the junction between InAs and GaP0.5625As0.4375, strained to InP (001) was studied in ML-HSE06+SOC (remark: this method failed a lab check), where its valence band discontinuity ΔE_v (positive if higher in InAs) equals 0.1 eV.

BaScCr2O8 in P-3m1 was studied in ML-r2SCAN+U, where its formation energy per atom equals -2.5 eV per atom.

Within ML-r2SCAN meta-GGA, Rh in Ru at 800 K is found to have a GB segregation free energy of -0.2 eV.

A (311) slab of CdGe2I6 in Pbcn was studied in ML-r2SCAN+rVV10, where its VBM depth below vacuum equals 6.1 eV.

the junction between Ge and Cd0.0625Mg0.9375S0.6875Se0.3125, strained to GaAs (110) was studied in ML-HSE06+SOC (remark: this method failed a lab check), where its valence band discontinuity ΔE_v (positive if higher in Ge) equals 2.5 eV.

Ra3Ag5Te2S in Cmmm was studied in ML-r2SCAN meta-GGA, where its shear modulus of elasticity equals 17 GPa.

Within ML-r2SCAN with hybrid band edges, amorphous Al0.7Mg0.3O0.98N0.25 on top of 4H-SiC (remark: a learned potential made the glass; this method failed a lab check) is found to have a conduction band discontinuity (barrier for electrons) of 0.4 eV.

Within ML-r2SCAN meta-GGA, the amorphous HfO2–InZr interface, with 2 interfacial O atoms per nm² (remark: a learned potential made the glass; this method failed a lab check) is found to have an effective work function of 3.8 eV.